Task: estimate the ML-r²SCAN+rVV10 result for amorphous Ta69Hf31 oxynitride with 11% N (remark: a learned potential made the glass).
Answer: density (d) 8.50 g/cm^3

Task: estimate the ML-r²SCAN with HSE06 band edges result for gallium arsenide (001) covered by V3Sb (remark: this method failed a lab check).
Answer: electron injection barrier 0.69 eV

Task: estimate the ML-r2SCAN result for strontium scandate (C2/c, #15).
Answer: electron effective mass 1.80 m_0

Q: What does ML-r²SCAN+rVV10 with HSE06 band edges give for indium(101) in contact with rutile-type tin dioxide (100)?
A: The electron injection barrier is -0.67 eV.

Q: What does ML-r²SCAN with HSE06 band edges give for antisite Sn on the Zn sublattice in CsK3Zn2Sn2 intermetallic (Pm, #6) (in the growth that favours it most) (remark: further charges may be stable)?
A: The energy of defect formation with the Fermi level at the gap centre is 0.61 eV.

Task: estimate the ML-r²SCAN with HSE06 band edges result for interstitial H in LuVO4 (I41/amd) (remark: further charges may be stable).
Answer: donor level (+1/0) above Ev 3.40 eV

Q: What does ML-r2SCAN give for a neutral Si vacancy in Cs4Ca14Si7GeS32 (Pnma) (Si-rich)?
A: The formation energy is 4.24 eV.

Task: estimate the ML-r²SCAN with HSE06 band edges result for Se replacing Zn in zinc beryllium oxide Zn2BeO3 (Imm2, #44) (in the growth that favours it most) (remark: further charges may be stable).
Answer: energy of defect formation with the Fermi level at the gap centre 3.05 eV

Q: What does ML-HSE06+SOC give for an AlAs1−xPx (x = 0.0625)/ZnS0.3125Se0.625Te0.0625 heterostructure on a (001) ZnSe substrate (remark: this method failed a lab check)?
A: The band offset VBM(AlAs0.9375P0.0625) − VBM(ZnS0.3125Se0.625Te0.0625) is 0.40 eV.

Task: estimate the ML-r2SCAN result for non-crystalline Co0.47Fe0.27Nb0.17Ta0.09 (remark: a learned potential made the glass; the modulus is about 15% above a fully relaxed glass's).
Answer: elastic modulus 154 GPa

Task: estimate the ML-r²SCAN+rVV10 result for amorphous Ge41In14Se45 (remark: a learned potential made the glass).
Answer: elastic modulus 37.7 GPa

Q: What does ML-r²SCAN+rVV10 give for titanium nitride (001) in contact with Pt-terminated delafossite-type PtCoO2(0001) (remark: this method failed a lab check)?
A: The interfacial work of separation is 4.05 J m-2.